Estimates from a network trained on simulations for known or invented materials

ML-DFT (r2SCAN) run on Li-Pd-Pb compound LiPd₂Pb in #225 finished: plasma frequency = 7.0 eV
ML-r²SCAN+rVV10 run on CuZnSn2As4 in I-4 finished: plasma frequency = 3.4 eV
ML-DFT (r2SCAN) run on Ga8 Ni6 Pt2 Rh5 Zr2 in #26 finished: plasma frequency = 2.5 eV
ML-DFT (r2SCAN) run on Ta4CN3 in R3m finished: plasma frequency = 4.3 eV
ML-DFT (r2SCAN) run on yttrium tin selenide (Y₅Sn₃Se) in #193 finished: plasma frequency = 1.6 eV
ML-DFT (r2SCAN) run on scandium zirconium tungsten selenide (Sc₃ZrW₂Se₂) in #6 finished: plasma frequency = 2.6 eV
ML-DFT (r2SCAN) run on Sr-Y-Ag compound SrY₄Ag₅ in #123 finished: plasma frequency = 4.4 eV
ML-DFT (r2SCAN) run on Ca2Zr3Ta2O8 in C2/m finished: plasma frequency = 2.3 eV
ML-DFT (r2SCAN) run on Ca4RhGe in C2/c finished: plasma frequency = 2.2 eV
ML-DFT (r2SCAN) run on Ta-Ni-Ir-Al compound TaNiIrAl in #119 finished: plasma frequency = 1.6 eV
ML-DFT (r2SCAN) run on La2Cu3Ni2Bi5 in Pmmm finished: plasma frequency = 3.5 eV
ML-DFT (r2SCAN) run on V-Ni-Zn compound VNi₅Zn₄ in #15 finished: plasma frequency = 3.2 eV
ML-r²SCAN+rVV10 run on praseodymium cobalt nitride (Pr₂CoN₃) in #71 finished: plasma frequency = 2.1 eV
ML-DFT (r2SCAN) run on Zr-Fe-Ru compound ZrFeRu in #74 finished: plasma frequency = 3.6 eV
ML-DFT (r2SCAN) run on hafnium diarsenide in #62 finished: plasma frequency = 1.6 eV
ML-DFT (r2SCAN) run on V-Mo-Rh compound V₃MoRh₂ in #65 finished: plasma frequency = 3.5 eV
ML-DFT (r2SCAN) run on V-Au-Sn compound VAu₅Sn in #123 finished: plasma frequency = 3.8 eV
ML-DFT (r2SCAN) run on Nb2CrBC2 in Cmcm finished: plasma frequency = 3.0 eV
ML-DFT (r2SCAN) run on FeCo2Si2Sn2 in F-43m finished: plasma frequency = 3.8 eV
ML-DFT (r2SCAN) run on Co3 Hf2 Ni13 Si1 V2 in #156 finished: plasma frequency = 1.9 eV
ML-r²SCAN, from the Fermi surface run on Cu-Zn-Al compound Cu₃Zn₂Al in #65 finished: mean plasma frequency = 8.3 eV
ML-DFT (r2SCAN) run on Al2 Cr8 Ga1 Hf2 Ni9 in #156 finished: plasma frequency = 1.5 eV
ML-DFT (r2SCAN) run on Ti6FeIr2Pt3 in P4/mmm finished: plasma frequency = 4.4 eV
ML-DFT (r2SCAN) run on Au-Ga-Sn compound Au₃GaSn₂ in #139 finished: plasma frequency = 8.2 eV
ML-DFT (r2SCAN) run on MnLi2PdN in R-3m finished: plasma frequency = 3.7 eV
ML-r²SCAN+rVV10 run on Ca1 Ge1 La1 Sc5 Te8 in #12 finished: plasma frequency = 1.0 eV
ML-DFT (r2SCAN) run on Tm-Pd-Al compound Tm₆Pd₂Al in #71 finished: plasma frequency = 1.7 eV
ML-DFT (r2SCAN) run on Nb-Ga-Sn compound Nb₂GaSn in #131 finished: plasma frequency = 3.3 eV
ML-DFT (r2SCAN) run on Ba1 In4 Pt1 Ru1 Ti1 in #51 finished: plasma frequency = 2.8 eV
ML-DFT (r2SCAN) run on C5 Ge6 Hf2 Ta9 in #225 finished: plasma frequency = 3.0 eV
ML-DFT (r2SCAN) run on Zr2SnN in P63/mmc finished: plasma frequency = 5.4 eV
ML-DFT (r2SCAN) run on W-Ir-Tl compound WIr₄Tl in #139 finished: plasma frequency = 4.2 eV